Estimates for ideal, clean interfaces

Al3Sc(111) on KTaO3(110) (cubic perovskite structure) by ML-r²SCAN+rVV10 (remark: this method failed a lab check: a work of adhesion's change between two substrates) => W_sep 1.2 J/m^2
P42/nmc Nb4O5(201) on Cmcm Hf3AlN(001) by ML-r²SCAN+rVV10 => W_sep 3 J/m^2
cubic Ta(110)/tetragonal SrNb4O6(001) stack by ML-r²SCAN+rVV10 => W_sep 2.2 J/m^2
cubic FeNi3(100)/cubic TiN(100) stack by ML-r²SCAN+rVV10 => W_sep 2.5 J/m^2
Pm-3m HoMg(110) on Pm-3m NbIr3(110) by ML-r²SCAN+rVV10 => W_sep 4.6 J/m^2
LaGaO3(120)–Ca(111) interface by ML-r²SCAN+rVV10 (remark: this method failed a lab check: a work of adhesion's change between two substrates) => W_sep 2.1 J/m^2
hexagonal VB2(10-12)/orthorhombic SrSn(001) stack by ML-r²SCAN+rVV10 => W_sep 2.3 J/m^2
P63/mmc CrSb(10-10) on P6/mmm CoSn(10-10) by ML-r²SCAN+rVV10 => W_sep 3 J/m^2